Approximate values from a learned model.

Calculations on Mg2HgS3 (Cc, no. 9) with ML-HSE06 yield an electronic dielectric constant of 4.68.

Calculations on SrYMgBiTe5 (P4/nmm, no. 129) with ML-HSE06 yield an electronic dielectric constant of 10.3.

Calculations on DyLaO3 (R-3) with ML-r²SCAN yield an ε∞ (r2SCAN) of 4.06.

With ML-r2SCANh, we obtain for K3LaO3 (Pm-3m, no. 221) an electronic dielectric constant of 2.94.

Calculations on La3SbO7 (Cmcm) with ML-r²SCAN yield an ε∞ (r2SCAN) of 4.19.

Calculations on Li3InSi3O9 (Pmc21, no. 26) with ML-r²SCAN yield an electronic dielectric constant of 2.68.

Calculations on KTbW2O8 (C2/m, no. 12) with ML-HSE06 yield an electronic dielectric constant of 3.69.

With ML-r2SCANh, we obtain for Ta6V2ZnS6O12 (P42/nmc, no. 137) an electronic dielectric constant of 6.74.